Estimates, from a fitted model

For each compound: ML-estimated lattice thermal conductivity [W/(m K)]; ML-estimated volume per atom [Å³]; ML-estimated volume modulus [GPa]
Sc4SbS2, 5.01, 20, 90
hexagonal Yb0.3Ca0.7Pd2Al3 (P6/mmm), 3.31, 17.5, 111
Ag0.01Bi2O0.9S2.1, 1.41, 22, 61
K2TiSi4SO10, 2.07, 15.0, 59
AlSnTe3, 1.04, 32, 29.2
Hf4NiTe2PS, 4.36, 20, 101
cubic Nb0.76Cr0.04CoSb (F-43m), 3.52, 17.7, 141
SrBe2P2, 9.7, 17.3, 76
DyPdSb, 4.67, 23, 97
FeSb2O, 4.16, 19.1, 62
DyAsSe0.7Te0.3, 3.05, 23, 79
NbAg3Se4, 1.10, 28, 23.1
ZnGeSb2, 7.3, 28, 57
Ba6Ti5S16, 0.95, 24, 61
cubic ZnFPd2 (Fm-3m), 2.12, 13.2, 135
RhTa4Se8, 3.77, 20, 82
Sr4LiGaSb4, 1.08, 32, 37.2
Cu3(PbSe)2, 0.70, 21, 48.0
Nd0.85Fe4Sb11.76Si0.24, 1.20, 22, 91
Sr3Ga2S6, 1.17, 24, 47.4
P3Pd, 12.8, 17.0, 115
Cu0.8Tl0.2InTe2, 1.31, 30, 33.6
RhS3Sb, 4.95, 19.9, 54
Zr5Fe6Si8, 9.6, 14.3, 171